| Crystal | Symmetry | System | Functional | Remark | Result |
|---|---|---|---|---|---|
| Cs2PdCl2F2 | Cmmm | - | ML-HSE06 | - | predicted band gap E_g 3.45 eV |
| RuAl(110) in contact with C40-type TaSi2(0001) | - | - | ML-r2SCAN+rVV10 | this method failed a lab check | interfacial work of separation 4.71 J m⁻² |
| NiAl(110) in contact with N-terminated antiperovskite-type Ti3AlN(111) | - | - | ML-r2SCAN+rVV10 | this method failed a lab check | interfacial work of separation 3.14 J m⁻² |
| ZrOS | P4/nmm | - | ML-HSE06 | - | electronic contribution to the dielectric constant 8.3 |
| Li7O3 | Pmmn | - | ML-r²SCAN | - | ρ(300 K) 27.5 uOhm cm |
| CaFe2O4-type SrSm2O4 | - | at 300 K | ML-r²SCAN | - | isotopically pure κ_ph 2.68 W/m-K |
| Y3InO6 | Ia-3 | yttrium diffusion via vacancies, ion charge: 2, path: the easiest | ML-r2SCAN on a learned potential's paths | - | migration energy barrier 2.38 eV |
| LaMgCuZn | F-43m | - | ML-r²SCAN | - | formation energy from the elements -0.16 eV atom⁻¹ |
| La3SnO6 | R3 | (11-20) face, from the bulk band edges | ML-r²SCAN | - | ionisation energy 3.93 eV |
| Ag2Al7 | P-31m | - | ML-r²SCAN | - | predicted band gap E_g 0.00 eV |
| Pb(111) on Sr-ended SrZrO3(010) (orthorhombic perovskite structure) | - | - | ML-r2SCAN+rVV10 | this method failed a lab check | interfacial work of separation 0.53 J m⁻² |
| bilayer CrOCl | - | - | ML-r2SCAN+rVV10 | this method failed a lab check | work of adhesion 0.238 J m⁻² |
| CdS0.4375Se0.3125Te0.25/InGaAs (In fraction 0.625) heterostructure, strained to AlAs0.25Sb0.75 (001) | - | - | ML-HSE06 with spin–orbit coupling | this method failed a lab check | valence band step from In0.625Ga0.375As to CdS0.4375Se0.3125Te0.25 -0.64 eV |
| Mo(111)/1L SnSe2 | - | - | ML-r2SCAN+rVV10 with HSE06 band edges | this method failed a lab check | n-SBH 0.34 eV |
| TlInZrSe3 | Cmcm | fluorine replacing selenium (FSe) | ML-r2SCAN with HSE06 band edges | further charges may be stable | (+1/0) charge transition level above the VBM 0.69 eV |
| ZnCo2Ni | I-4m2 | - | ML-r²SCAN | - | shear modulus 71 GPa |
| orthorhombic MgTi2O5(001)/hexagonal CdS(11-20) | - | - | ML-r2SCAN+rVV10 with HSE06 band edges | - | valence band step from CdS to MgTi2O5 -1.13 eV |
| amorphous Nb-Al-Sr-Hf-O (cation ratio Nb:Al:Sr:Hf = 30:27:27:16) | - | - | ML-r2SCAN+rVV10 | a learned potential made the glass | formation energy per atom -3.26 eV atom⁻¹ |
| In0.625Al0.0625Ga0.3125As/Al0.8125Ga0.1875As0.375Sb0.625 heterostructure, strained to In0.375Al0.625As (001) | - | - | ML-HSE06 with spin–orbit coupling | this method failed a lab check | valence band step from Al0.8125Ga0.1875As0.375Sb0.625 to In0.625Al0.0625Ga0.3125As -0.23 eV |
| K2BiIrO6 | P2_1/c | - | ML-r²SCAN | - | predicted band gap E_g 0.05 eV |
| ZnSe/ZnSe0.8125Te0.1875 on GaSb(110) | - | - | ML-HSE06 with spin–orbit coupling | this method failed a lab check | conduction band step from ZnSe to ZnSe0.8125Te0.1875 0.14 eV |
| Zr2Rh/AlN(10-10) | - | - | ML-r²SCAN | - | interface energy per unit area 1.29 J m⁻² |
| cubic AgCl(100)/orthorhombic SrHfO3(010) | - | - | ML-r2SCAN+rVV10 with HSE06 band edges | - | valence band step from SrHfO3 to AgCl 1.24 eV |
| amorphous W-Y-Zr-Al-O (cation ratio W:Y:Zr:Al = 53:36:6:5) | - | - | ML-r2SCAN+rVV10 | a learned potential made the glass | E 60 GPa |
| PdSnF6 | R-3 | at 300 K | ML-r2SCAN+U | - | isotopically pure κ_ph 5.7 W/m-K |
| NiInSe | I4/mmm | - | ML-PBEsol with spin–orbit coupling | - | ρ(300 K) 38.5 uOhm cm |
| CeAu4Si2 | Cmmm | (110) face | ML-r²SCAN | - | work function φ 4.05 eV |
| Mg8Cl2O15 | P-31m | (0001) face | ML-r²SCAN | - | ionisation energy 7.11 eV |
| Lu2O3 | Pbcn | nitrogen replacing oxygen (NO) | ML-HSE06 | further charges may be stable | (0/−1) charge transition level above the VBM 2.34 eV |
| CaAsPO6 | Ibca | oxygen diffusion via vacancies, ion charge: -2, path: the easiest | ML-HSE06 on a learned potential's paths | - | migration energy barrier 0.87 eV |
| double-layer Pt2BiS2 | - | - | ML-r2SCAN+rVV10 | this method failed a lab check | work of adhesion 0.537 J m⁻² |
| amorphous Al-Mg-Ta-Si-O (cation ratio Al:Mg:Ta:Si = 50:29:16:5) | - | - | ML-r²SCAN | a learned potential made the glass | formation energy per atom -3.03 eV atom⁻¹ |